Surrogate-model predictions

Fm-3m Ir2P(111) grown on Pm-3m HfRu(100) by ML-r2SCAN+rVV10 => work of separation 5.03 J m-2
Fm-3m Pb(100) grown on R-3c TeO3(01-12) by ML-r2SCAN+rVV10 (remark: this method failed a lab check: work of separation) => work of separation 2.65 J m-2
C2/m TaTe2(20-1) grown on P4_2/mnm SnO2(100) by ML-r2SCAN+rVV10 (remark: this method failed a lab check: work of separation) => work of separation 0.36 J m-2
Pmmn RuB2(110) grown on Pm-3m SrTiO3(100) by ML-r2SCAN+rVV10 (remark: this method failed a lab check: work of separation) => work of separation 1.62 J m-2
R-3c LaCuO3(01-12) grown on Im-3m Mo(110) by ML-r2SCAN+rVV10 => work of separation 5.8 J m-2
Pm-3m LaPb3(110) grown on Fd-3m SrPd2(110) by ML-r2SCAN+rVV10 => work of separation 1.95 J m-2
P-1 Nb2Se9(001) on Fm-3m MgS(100) by ML-r2SCAN+rVV10 => work of separation 0.24 J m-2
P-3m1 CaMg2As2(10-11) grown on R-3m Cs2O(10-14) by ML-r2SCAN+rVV10 => work of separation 1.15 J m-2
Im-3m Mo(110) grown on Pm-3m CoAl(100) by ML-r2SCAN+rVV10 => work of separation 5.67 J m-2
Fm-3m Pt(111) grown on F-43m GaP(111)B by ML-r2SCAN+rVV10 (remark: this method failed a lab check: work of separation) => work of separation 3.1 J m-2
P4/mbm YB4(001) on Cmcm ZrSi2(001) by ML-r2SCAN+rVV10 => work of separation 2.24 J m-2
P-6m2 MoC(11-20) grown on I4/mcm CuAl2(110) by ML-r2SCAN+rVV10 => work of separation 3.38 J m-2
I4_1md NbP(001) grown on Cmcm ScGe(111) by ML-r2SCAN+rVV10 => work of separation 3.35 J m-2
P2_1/c Co2Al9(001) grown on P6_3cm GdInO3(10-10) by ML-r2SCAN+rVV10 (remark: this method failed a lab check: work of separation) => work of separation 2.08 J m-2
Pmmn Cu3Sn(100) grown on Pnma BaH2(100) by ML-r2SCAN+rVV10 (remark: this method failed a lab check: work of separation) => work of separation 1.25 J m-2
I4/mcm Ir3Si(101) grown on Pm-3m MgAg(111) by ML-r2SCAN+rVV10 => work of separation 3 J m-2
N-terminated antiperovskite-structured Ti3AlN(001)/K(110) interface by ML-r2SCAN+rVV10 (remark: this method has passed no lab check, and failed one on pairs that react) => work of separation 0.67 J m-2
P4_2/mnm MnO2(110) grown on F-43m InP(100) by ML-r2SCAN+rVV10 => work of separation 1.45 J m-2
P6_3/mmc NiAs(10-11) grown on I-42d MgGeP2(100) by ML-r2SCAN+rVV10 (remark: this method failed a lab check: work of separation) => work of separation 1.54 J m-2
Fd-3m LaNi2(111) on C2/m NbSb2(001) by ML-r2SCAN+rVV10 => work of separation 2.39 J m-2
Pnnm Zr2Se(010) on Pmn21 Cu2ZnSiS4(010) by ML-r2SCAN+rVV10 (remark: this method failed a lab check: work of separation) => work of separation 1.67 J m-2
Pm-3m LuMg(110) on P42/mnm TaO2(100) by ML-r2SCAN+rVV10 => work of separation 2.14 J m-2
C2/m AlNbO4(001) grown on I4/mmm La2O2Te(101) by ML-r2SCAN+rVV10 => work of separation 0.62 J m-2
P6/mmm AlB2(10-11) grown on Pm-3m CsBr(110) by ML-r2SCAN+rVV10 (remark: this method failed a lab check: work of separation) => work of separation 0.37 J m-2
Fm-3m Rh(111) grown on P6/mmm YB2(11-20) by ML-r2SCAN+rVV10 => work of separation 4.39 J m-2
P6/mmm NbAu2(10-10) grown on I4_1/amd YSi2(001) by ML-r2SCAN+rVV10 => work of separation 4.01 J m-2
Pa-3 ZnSe2(100) grown on I4/mmm PbF4(001) by ML-r2SCAN+rVV10 => work of separation 0.93 J m-2
Pm-3m FeRh(100) grown on Pnma Ba3GeO(010) by ML-r2SCAN+rVV10 (remark: this method failed a lab check: work of separation) => work of separation 1.32 J m-2
F-43m GaAs(110) grown on P2_1/m Bi2In4S9(001) by ML-r2SCAN+rVV10 => work of separation 0.97 J m-2
C2/m Gd3BiO3(001) grown on Fm-3m CdF2(110) by ML-r2SCAN+rVV10 => work of separation 1.7 J m-2
Cmcm BaZnOS(011) grown on R-3m KErS2(0001) by ML-r2SCAN+rVV10 => work of separation 0.83 J m-2
Pm-3m Ni3Si(111) grown on Fm-3m Ba2MgWO6(100) by ML-r2SCAN+rVV10 (remark: this method failed a lab check: work of separation) => work of separation 1.31 J m-2